Rough figures, taken from calculations and perturbed at random.

System: P-4m2 AlInP2(100) [zincblende (110)] with a Fd-3m LaRh2(100) overlayer (remark: this method failed a lab check: a barrier's change between two metals on one substrate); functional: approximate r2SCAN+rVV10 with HSE06 band edges; electron barrier: 1.2 eV.
For a Σ17(530) grain boundary in Cu with S for its tight atom, approximate r2SCAN (VASP, on a learned potential's structure, coarse mesh) gives the segregation energy per defect as -0.99 eV.
We consider InAs on (001) GaSb with Be substitution for Ga at the interface (1.33×10¹⁴ cm⁻²), for which the approximate r2SCAN meta-GGA segregation energy (from the interior of GaSb) is -0.1 eV.
Next is substitutional Sb on Ge or Si sites at the Si0.5Ge0.5/Si(111) interface (1.95×10¹⁴ cm⁻²) (remark: the alloy is an ordered stand-in), where approximate r2SCAN meta-GGA puts the segregation energy (from the interior of Si0.5Ge0.5) at -0.19 eV.
Evaluating the upper bound on the migration barrier (in all three dimensions) for C diffusing interstitially in bulk 2H-WS2 (P6_3/mmc, no. 194, net charge 0) with approximate r2SCAN meta-GGA gives about 3.73 eV.
In approximate HSE06 hybrid DFT, the binding energy (positive if they attract) (between neutral defects) associated with a substitutional Bi dopant adjacent to a substitutional Sn dopant (Bi_Ge–Sn_Ge) in Ge is about -0.47 eV.
The table lists the approximate r2SCAN (VASP, relaxed) shift of the electron barrier for Ga for Si in plane 3 (site 1, with 2 Ge and 2 Si as neighbours) at a contact of amorphous Ni0.50(Si,Ge)0.50 on Si0.5Ge0.5, sample 1 as 0.5 eV.
Turning to He migration by the interstitial mechanism in SiC (F-43m, 3C, charge 0), the approximate r2SCAN meta-GGA migration barrier (in all three dimensions) amounts to about 1.17 eV.
What does approximate r2SCAN+rVV10 with HSE06 band edges give for the conduction offset (film less substrate) of the Pnma TlF3(010)/Fm-3m BaSe(100) heterojunction? -2.58 eV.
When Si incorporated on the B sublattice adjacent to the H interstitial (Si_B–H_i) in BN (F-43m, no. 216) is treated with approximate HSE06 hybrid DFT, the binding energy (positive if they attract) (Fermi level at the valence band's top) is -0.2 eV.
The table lists the approximate HSE06 hybrid DFT binding energy (positive if they attract) (between neutral defects) for Ge incorporated on the Si sublattice adjacent to Sc incorporated on the Si sublattice (Ge_Si–Sc_Si) in 4H-SiC (P6_3mc, no. 186) as about 0.02 eV.
For Zr on Hf's site next to a vacancy of O in monoclinic HfO2 (P21/c), the approximate r2SCAN meta-GGA lowest energy found relative to the nearest pair (charge +2, 4.87 Å apart) is about 0.03 eV.
In approximate HSE06 + spin-orbit coupling, the segregation energy from the bulk associated with Sn for Si in plane 2 (site 1, with 4 Si as neighbours) at a contact of amorphous Ti0.50Si0.50 on Si, sample 1 is -0.09 eV.
For the electron barrier of TiAl(101) on top of YAlO3(010), approximate r2SCAN+rVV10 with HSE06 band edges yields about 3.23 eV.
With exchange and correlation described by approximate HSE06 hybrid DFT, the transition level below conduction band (+1/0) for B on Si's site next to Hf on Si's site in α-quartz SiO2 (P3221) (remark: the host may rearrange around B_Si–Hf_Si(+1)) is about 8.02 eV.
Next is a substitutional Al dopant adjacent to a substitutional Sb dopant (Al_Si–Sb_Si) in Si, where approximate r2SCAN meta-GGA puts the lowest energy found relative to the nearest pair (charge 0, 4.52 Å apart) at about 0.34 eV.
The approximate r2SCAN with HSE06 band edges prediction for the hole barrier of the CuSe2/Ge(111) metal-semiconductor junction (remark: this method failed its lab check) is about -0.11 eV.
In the case of the F-43m BeS(110)/Pnma Sn2S3(001) heterojunction, the conduction offset (film less substrate) from approximate r2SCAN+rVV10 with HSE06 band edges is about 1.54 eV.
